Output of a DFT surrogate for possibly hypothetical materials (not simulated directly)

ML-r2SCAN+rVV10 gives bilayer CrSiTe3 (remark: this method failed a lab check) a work of separation W_sep of 0.274 J/m².
ML-r2SCAN+rVV10 gives bilayer ZrPtSe4 (remark: this method failed a lab check) a work of separation W_sep of 0.321 J/m².
ML-r2SCAN+rVV10 gives bilayer Be3Ge2O5(OH)4 (group 185) (remark: this method failed a lab check) a work of separation W_sep of 0.396 J/m².
ML-r2SCAN+rVV10 gives 2L-CoNiTe4 (remark: this method failed a lab check) a work of separation W_sep of 0.713 J/m².
ML-r2SCAN+rVV10 predicts that 2L-AlO(OH) (remark: this method failed a lab check) has a work of separation W_sep of 0.931 J/m².
ML-r2SCAN+rVV10 gives 2L-HfTiTe4 (remark: this method failed a lab check) a work of separation W_sep of 0.338 J/m².
ML-r2SCAN+rVV10 gives 2L-LaI2 (remark: this method failed a lab check) a work of separation W_sep of 0.211 J/m².
ML-r2SCAN+rVV10 gives 2L-FeI3 (remark: this method failed a lab check) a work of separation W_sep of 0.215 J/m².